Machine-learning estimates, not calculations

## cubic RuAl (100) grown on tetragonal InGaSb$_{2}$ (001) [zincblende (100)]
estimated r2SCAN+rVV10 results
remark: this method failed a lab check: work of separation
work of separation: 3.75 J/m²

## tetragonal MoSi$_{2}$ (001) grown on cubic ZnSe (110)
estimated r2SCAN+rVV10 results
remark: this method failed a lab check: work of separation
work of separation: 0.86 J/m²

## film of Cu (001) on Ti-terminated Ti$_{2}$GaC (0001)
estimated r2SCAN+rVV10 results
remark: this method has passed no lab check, and failed one on pairs that react
work of separation: 4.38 J/m²

## cubic RhSi (110) grown on cubic Pd$_{3}$Sn (110)
estimated r2SCAN+rVV10 results
work of separation: 3.16 J/m²

## cubic MgPd (110) grown on tetragonal NbPd$_{3}$ (101)
estimated r2SCAN+rVV10 results
work of separation: 3.44 J/m²

## P63/mmc Re(10-11) on Fm-3m CoSi2(111)
estimated r2SCAN+rVV10 results
work of separation: 4.69 J/m²

## rhombohedral SrSn$_{2}$As$_{2}$ (0001) grown on cubic YZn (100)
estimated r2SCAN+rVV10 results
work of separation: 1.59 J/m²

## cubic CuCl (100) grown on defect chalcopyrite ZnAl$_{2}$Se$_{4}$ (001)
estimated r2SCAN+rVV10 results
work of separation: 1.22 J/m²

## orthorhombic CaAg (001) grown on cubic Laves phase NdPt$_{2}$ (110)
estimated r2SCAN+rVV10 results
work of separation: 2.38 J/m²

## P63/mmc Tc(0001) on Pm-3n V3Ge(110)
estimated r2SCAN+rVV10 results
work of separation: 5.42 J/m²

## film of Ba (110) on Mo-terminated SrMoO$_{3}$ (001)
estimated r2SCAN+rVV10 results
remark: this method has passed no lab check, and failed one on pairs that react
work of separation: 1.9 J/m²

## hexagonal NiSb (10$\bar{1}$0) grown on rhombohedral CaCO$_{3}$ (10$\bar{1}$1)
estimated r2SCAN+rVV10 results
remark: this method failed a lab check: work of separation
work of separation: 0.27 J/m²

## hexagonal Ta$_{2}$GaC (0001) grown on antiperovskite Ti$_{3}$AlC (111)
estimated r2SCAN+rVV10 results
work of separation: 6.26 J/m²

## orthorhombic VB (111) grown on tetragonal SrHBr (001)
estimated r2SCAN+rVV10 results
remark: this method failed a lab check: work of separation
work of separation: 0.43 J/m²

## hexagonal Ru (0001) grown on face-centered cubic Ni (100)
estimated r2SCAN+rVV10 results
work of separation: 5.26 J/m²

## tetragonal BAsO$_{4}$ (100) grown on tetragonal PbF$_{4}$ (001)
estimated r2SCAN+rVV10 results
work of separation: 0.17 J/m²

## Cmcm TiSi2(001) on P4/mbm Nb3B2(100)
estimated r2SCAN+rVV10 results
work of separation: 3.9 J/m²

## trigonal Co$_{2}$AlSi$_{2}$ (11$\bar{2}$0) grown on tetragonal Sn (110)
estimated r2SCAN+rVV10 results
work of separation: 1.84 J/m²

## P63/mmc AuSn(0001) on F-43m BeSe(100)
estimated r2SCAN+rVV10 results
remark: this method failed a lab check: work of separation
work of separation: 1.13 J/m²

## film of RuAl (110) on Ni$_{2}$B (101)
estimated r2SCAN+rVV10 results
remark: this method has passed no lab check, and failed one on pairs that react
work of separation: 4.42 J/m²

## hexagonal MoP (10$\bar{1}$0) grown on cubic MgPd (111)
estimated r2SCAN+rVV10 results
work of separation: 2.78 J/m²

## hexagonal Ta$_{5}$N$_{6}$ (0001) grown on trigonal TiS$_{2}$ (0001)
estimated r2SCAN+rVV10 results
remark: this method failed a lab check: work of separation
work of separation: 2.43 J/m²

## β-Mn-type Mo$_{3}$Al$_{2}$C (100) grown on tetragonal TiAl (001)
estimated r2SCAN+rVV10 results
work of separation: 4.78 J/m²

## hexagonal MoP (10$\bar{1}$0) grown on hexagonal SrAgP (10$\bar{1}$2)
estimated r2SCAN+rVV10 results
remark: this method failed a lab check: work of separation
work of separation: 1.58 J/m²